Crystal, Space group, Functional, Result
Rb8Zr3As8Os, R-3, ML-r²SCAN, electronic dielectric constant 6.70
Sr2LaGaO5, "Fmmm, #69", ML-r²SCAN, electronic dielectric constant 3.91
Na2LiNiH5, Pmc21, ML-r²SCAN, electronic dielectric constant 4.45
Ca2InRh3O8, "Pa-3, #205", ML-HSE06, electronic dielectric constant 4.95
CaS3 (calcium trisulfide), "P-421m, #113", ML-HSE06, electronic dielectric constant 5.71
BaFe2(SO3)4, P2/c, ML-HSE06, electronic dielectric constant 3.28
RbAu2AsSe4, "I222, #23", ML-r²SCAN, electronic dielectric constant 6.42
SrCaCd2I4Cl4, C2/m, "ML-HSE06, on the structure from r2SCAN+rVV10", ion-clamped dielectric constant from the HSE06 hybrid functional 3.34
Y2O2(SeO4), P-1, ML-r²SCAN, electronic dielectric constant 3.64
Al3CrO6, P321, ML-r2SCAN+U and HSE06, electronic dielectric constant 3.50
Mg5Te3Se2, "I-4m2, #119", ML-r²SCAN, high-frequency dielectric constant ε∞ (r2SCAN) 4.75
Ba3Y4O9, R3, ML-r2SCAN and r2SCAN+rVV10, electronic dielectric constant 3.89
CaYScTiO6, Pc, ML-r2SCAN+U and HSE06, electronic dielectric constant 4.42
Ba3AlAs3, Im-3m, ML-r²SCAN, high-frequency dielectric constant ε∞ (r2SCAN) 8.5
RaSr4Cl10, "R-3m, #166", ML-r²SCAN, electronic dielectric constant 2.73
Ni5O2(AsO4)2, P-1, "ML-HSE06, on the structure from r2SCAN+U", ion-clamped dielectric constant from the HSE06 hybrid functional 3.80